# Surrogate-model predictions for real and hypothetical materials (not first-principles results)

Calculations on Ag₃CoV₂O₈ in #15 with ML-r²SCAN+U yield a vibrational free energy F_vib at T = 100 K of 60 meV atom⁻¹.
With ML-r2SCAN, we obtain for YBr₃ in #62 a vibrational free energy F_vib at T = 100 K of 13 meV atom⁻¹.
Calculations on Ba₆ScP(BO₃)₆ in #148 with ML-r2SCAN yield a vibrational free energy F_vib at T = 100 K of 84 meV atom⁻¹.
With ML-r2SCAN, we obtain for ordered SiSb₀.₅As₀.₅Au in #12 a vibrational free energy F_vib at T = 100 K of 28 meV atom⁻¹.
Calculations on Ca₂SnSe₄ in #55 with ML-r²SCAN+rVV10 yield a vibrational free energy F_vib at T = 100 K of 20 meV atom⁻¹.
With ML-r2SCAN, we obtain for Cs₃V₅O₁₄ in #157 a vibrational free energy F_vib at T = 100 K of 63 meV atom⁻¹.
Calculations on C8H22Y2F2N2O8As2 in P-1 with ML-r²SCAN+rVV10 yield a vibrational free energy F_vib at T = 100 K of 200 meV atom⁻¹.
With ML-r2SCAN, we obtain for SrCu₃O₃ in #119 a vibrational free energy F_vib at T = 100 K of 46 meV atom⁻¹.
With ML-r2SCAN, we obtain for Ca₂UH₈ in #71 a vibrational free energy F_vib at T = 100 K of 143 meV atom⁻¹.
Calculations on CaCu2P2 in P-3m1 with ML-r2SCAN yield a vibrational free energy F_vib at T = 100 K of 33 meV atom⁻¹.
With ML-r2SCAN, we obtain for K₂Cr₂O₇ in #15 a vibrational free energy F_vib at T = 100 K of 66 meV atom⁻¹.
With ML-r2SCAN, we obtain for Sr2HoRuF6 in P21/c a vibrational free energy F_vib at T = 100 K of 35 meV atom⁻¹.